Machine-learning estimates, not calculations

With ML-predicted HSE06, we obtain for Cl on C's site next to interstitial Cu in 3C-SiC (F-43m) (remark: shallow levels aren't counted) a transition level below conduction band (+4/+2) of 1.72 eV.

With surrogate r2SCAN, we obtain for I migration by the interstitial mechanism in SiO2 (P3221) (α-quartz, charge -1) a migration barrier of 0.35 eV.

Calculations on interstitial Fe (Fe(i)) diffusion in ZrO2 (P42/nmc, no. 137) (tetragonal, neutral charge state) with ML-estimated r2SCAN yield a migration barrier of 1.6 eV.

With ML-estimated HSE06, we obtain for the K–Si complex (K(i)–Si(O)) in monoclinic HfO2 (remark: shallow levels aren't counted) a transition level above valence band (+5/+3) of 2.46 eV.

With estimated HSE06, we obtain for the Ga–Be complex (Ga(i)–Be(Ga)) in α-GaN a binding energy (positive if they attract) (Be_Ga(-1) + Ga_i(+1) → Be_Ga–Ga_i(0)) of 2.3 eV.

With estimated HSE06, we obtain for Cl on N's site next to a vacancy of Al in wurtzite AlN (P63mc) (remark: shallow levels aren't counted) a transition level above valence band (0/-1) of 2.61 eV.

With ML-HSE06, we obtain for the Cr–vacancy complex (Cr(i)–V(Hf)) in ordered Hf0.5Zr0.5O2 (Pc, no. 7) (atomically ordered alloy) (remark: shallow levels aren't counted) a transition level above valence band (-3/-4) of 5.02 eV.

With surrogate HSE06, we obtain for the Mn–Bi complex (Mn(i)–Bi(Si)) in c-Si (remark: shallow levels aren't counted) a transition level above valence band (+1/0) of 0.83 eV.

Calculations on the S–Mg complex (S(N)–Mg(Si)) in beta-Si3N4 with estimated HSE06 (remark: shallow levels aren't counted) yield a transition level above valence band (+1/0) of 0.67 eV.

With ML-estimated r2SCAN, we obtain for interstitial Hf (Hf(i)) diffusion in Ge (Fd-3m, no. 227) (diamond-cubic, 2+ charge state) a migration barrier of 1.47 eV.

With ML-predicted HSE06, we obtain for As on B's site next to Ta on B's site in h-BN (P63/mmc) (remark: shallow levels aren't counted) a transition level above valence band (+2/+1) of 2.25 eV.

Calculations on the Y–Si complex (Y(In)–Si(P)) in cubic InP (F-43m, no. 216) with ML-predicted HSE06 yield a binding energy (positive if they attract) (between neutral defects) of 0.13 eV.

Calculations on the vanadium interstitial adjacent to an As-on-Ga antisite defect in zincblende GaAs with ML-estimated HSE06 yield a binding energy (positive if they attract) (As_Ga(0) + vanadium_i(0) → As_Ga–vanadium_i(0)) of 1 eV.

With estimated HSE06, we obtain for P on O's site next to a vacancy of O in bixbyite In2O3 (Ia-3) a binding energy (positive if they attract) (between neutral defects) of 1.94 eV.